MgPd6Sn4(11-21) surface [#187] by ML-GGA-PBEsol → surface energy 1.0 J/m²
interface between ScPt and CdS(0001) by ML-r²SCAN with HSE06 band edges (remark: this method failed a lab check) → electron barrier -0.3 eV
Ta3GeC2(0001) surface [#194] by an ML model of the study of adsorption in HSE06+D4 (starting from r²SCAN's structures) → adsorption energy of H by HSE06+D4 -1.3 eV
AuSbF6(111) surface [#2] by ML-r²SCAN → ionization potential 8.0 eV
C18H16CdN14O2(10-1) surface [#2], from the bulk band edges by ML-HSE06 → ionization potential 6.6 eV
BiMoS(210) surface [#198] by ML-r²SCAN+rVV10 → surface energy 0.9 J/m²
ordered AgHg0.5Zn0.5I2 [#121] by ML-r²SCAN → electronic permittivity 5.2
Li4MoWO6 [P-1] by ML-HSE06 → static permittivity 16
Bi2SSe2 [R-3m] by ML-HSE06+D3 (remark: without LO-TO splitting) → top optical phonon 233 cm⁻¹
Sr8Ti5Re3O24 [#221] by ML-r²SCANh → predicted band gap 0.7 eV
amorphous 97.4HfO2·2.6Li2O by ML-r²SCAN with HSE06's shift (remark: a learned potential made the glass; this method failed a lab check) → predicted Tauc gap 5.5 eV
SrCaZnBi2 [Cmc21], at 300 K by ML-r²SCAN+rVV10 → isotopically pure lattice thermal conductivity 1.4 W/(m K)
RbPdF4 [#14] by ML-HSE06 → electronic permittivity 2.8
ordered Y4Si1.5Ge1.5 [#162] by ML-GGA-PBEsol → resistivity at 300 K 126 μΩ cm
In0.8125Al0.1875As0.0625P0.9375/InAlAs (In content 56.25%) heterojunction grown on InP(001) by ML-HSE06 + SOC (remark: this method failed a lab check) → electron barrier from the first layer into the second -0.1 eV
KNbO3/Sr0.5Pb0.5Zr0.5Ge0.5O3 on SrZr0.75Sn0.25O3(001) by an ML model of a dielectric-dependent hybrid + SOC (remark: this method failed a lab check) → electron barrier from the first layer into the second 2.2 eV
Sr2Ca3Ga4 [#14] by ML-r²SCAN → plasma frequency 1.8 eV
amorphous B0.6Ti0.4O1.46N0.16 on a single-layer WSe2 substrate by ML-r²SCAN with hybrid band edges (remark: a learned potential made the glass; this method failed a lab check) → electron barrier 0.2 eV
La3Pa2SbTeO11(100) surface [#4], from the bulk band edges by ML-r²SCAN → ionization potential 4.9 eV
rhombohedral MnTiO3(01-12) deposited on orthorhombic ZnGeN2(010) by ML-r²SCAN+rVV10 with HSE06 band edges → valence offset (film less substrate) 0.2 eV
In2Ta3HS6 [P-3c1], (01-11) surface by ML-r²SCAN → surface energy 0.4 J/m²
La8Al3Pd10 [P-62m] by ML-r²SCAN → resistivity at 300 K 98 μΩ cm
K2MgH4 [I4/mmm], Cu on Mg's site by ML-r²SCAN with HSE06 band edges (remark: further charges may be stable) → transition level above valence band (+1/0) 2.4 eV
amorphous Se59S41 by an ML model of a learned potential → density 3.3 g/cm³